Machine-learning estimates for materials that may not exist (not first-principles results).

At the ML-r²SCAN+U+rVV10 level, F8N2V (No. 12) shows a minimum lattice thermal conductivity of 0.631 W/(m K). At the ML-r²SCAN level, ScPt5Zn4 intermetallic (No. 123) shows a longitudinal sound speed of 4.31 km/s. At the ML-r²SCAN level, the yttrium scandium zirconium nitride Y3Sc2Zr3N8 (No. 166) shows a volume of 12.7 Å³/atom. At the ML-r²SCAN+rVV10 level, rock-salt GdSb(100) deposited on hexagonal PtSn(10-11) shows a contact potential of -0.83 eV. According to ML-r²SCAN, HfVRh4Sc2 intermetallic (No. 123) has a predicted band gap with spin-orbit coupling of 0.00 eV. According to ML-r²SCAN+rVV10, the cobalt tin telluride CoSnTe2 (No. 166) has an interband ε2 (1.5 eV) of 26.7. According to ML-r²SCAN, the copper strontium chromium selenide CuSrCr4Se8 (No. 216) has a magnetisation of 0.410 T. According to ML-r²SCAN with HSE06's shift, amorphous Al70Lu16Mg11Y3 oxide (remark: a learned potential made the glass; this method failed a lab check) has a refractive index at 633 nm of 1.730. According to ML-r²SCAN, the (100) surface plane of bismuth gallium oxide BiGaO3 (No. 62) (from the bulk band edges) has an electron affinity of 3.19 eV. At the ML-r²SCAN+rVV10 level, Ba6Se5Te (No. 12) (temperature: 300 K) shows a lattice thermal diffusivity of 4.4 mm²/s. According to ML-r²SCAN, the lanthanum manganese nickel antimonide La3Mn2NiSb3 (No. 44) has a largest atomic moment of 4.1 μB. At the ML-r²SCAN+rVV10 level, Cl4H5BrN4S2 (P-1) shows a gap slope with pressure of -59 meV/GPa. According to ML-r²SCAN+rVV10, As2CaCd5Cl6 (No. 164) has an electron density of states mass of 0.29 m_e. At the ML-r²SCAN level, Hf2Mn3Zn (P4mm) shows a lowest plasmon of 16.5 eV. According to ML-r²SCAN, SeSc8 (I4/mmm) has a longitudinal sound speed of 5.44 km/s. According to ML-r²SCAN+U, CuPdO3 (R-3) has a widest phonon gap of 46 cm-1. At the ML-HSE06 level, MnO6Cl2 (C2/m) shows a refractive index of 2.03. At the ML-r²SCAN level, La2MgNb2 intermetallic (No. 15) shows a Debye temperature of 202 K. At the ML-r²SCAN level, Ge2MgSn2Y6Zn (No. 11) shows a colour CIELAB (L*) of 73.0. According to ML-r²SCAN+rVV10, amorphous 76SiO2-24GeO2 (mol%) (remark: a learned potential made the glass) has a mean bond length of 1.648 Å. At the ML-r²SCAN+SOC level, Cl6Cs2NRb (No. 225) shows a r2SCAN gap with the coupling of 3.31 eV. At the ML-r²SCAN level, Zr4AgPd intermetallic (No. 124) shows a states at the Fermi level of 1.00 per eV per atom. According to ML-r²SCAN, the rubidium dysprosium platinum selenide Rb2Dy4Pt4Se9 (No. 12) has a hole density of states mass of 2.37 m_e. According to ML-r²SCAN+rVV10, the (001) surface plane of bismuth tin selenide BiSnSe (No. 62) has a tensile surface stress averaged over directions of 0.24 N/m.